crystal; space group; system; method; remark; result
TaRu on 3C-SiC(110); -; -; ML-r2SCAN with HSE06 band edges; this method failed a lab check; φ_Bn 0.6 eV
trigonal La4ZrCo6Ge12; P3, no. 143; -; ML-r2SCAN; -; shear modulus 60 GPa
Mo; -; Ba at infinite dilution; ML-r2SCAN; -; dissolution energy from the elemental solute 6.2 eV
ZrS2 monolayer/VTe2; -; -; ML-r2SCAN+rVV10 with HSE06 band edges; this method failed a lab check; φ_Bn 0.3 eV
EuIn; C2/m; -; ML-r2SCAN; -; heat of formation -0.6 eV/atom
Sc5HfPd6; Immm; (001) surface; ML-r2SCAN; -; surface energy per unit area 1.4 J/m^2
tetragonal SrPr2CuO5; P4/mbm, no. 127; -; ML-r2SCAN; -; heat of formation -2.9 eV/atom
orthorhombic LaAsSe3; Pnma, no. 62; -; ML-r2SCAN+rVV10; without LO-TO splitting; highest optical phonon frequency at Γ 237 cm^-1